Machine-learning estimates, not calculations

* theta-Al<sub>2</sub>O<sub>3</sub>, Al vacancy adjacent to the Al vacancy: ML-estimated DFT-HSE06 (remark: shallow levels aren't counted) (5-/6-) defect level above the top of the valence band 3.34 eV
* monoclinic Ga<sub>2</sub>O<sub>3</sub>, Ti substituting for Ga adjacent to Ag substituting for Ga: surrogate DFT-HSE06 (remark: shallow levels aren't counted) (0/-) defect level above the top of the valence band 1.53 eV
* wurtzite AlN, In substituting for Al adjacent to Ge substituting for Al: ML-estimated DFT-HSE06 (remark: shallow levels aren't counted) (+/-) defect level above the top of the valence band 4.68 eV
* quartz (SiO<sub>2</sub>) [P3<sub>2</sub>21], C at an interstitial site adjacent to K substituting for Si: ML-estimated DFT-HSE06 (remark: shallow levels aren't counted) (+/0) defect level above the top of the valence band 2.87 eV
* HfSiO4 [I41/amd], La on Hf's site next to Zn on Hf's site: estimated DFT-HSE06 (remark: shallow levels aren't counted) (-/2-) defect level above the top of the valence band 1.47 eV
* sinoite (Si<sub>2</sub>N<sub>2</sub>O), Sn substituting for Si adjacent to S substituting for O: ML-predicted DFT-HSE06 (remark: shallow levels aren't counted) (2+/+) defect level above the top of the valence band 0.5 eV
* monoclinic HfO<sub>2</sub> [P2<sub>1</sub>/c], Li substituting for Hf adjacent to I substituting for O: surrogate DFT-HSE06 (remark: shallow levels aren't counted) (4+/2+) defect level above the top of the valence band 0.87 eV
* cubic diamond (C), Cu at an interstitial site adjacent to a substitutional B impurity: estimated DFT-HSE06 (remark: shallow levels aren't counted) (0/-) defect level above the top of the valence band 4.76 eV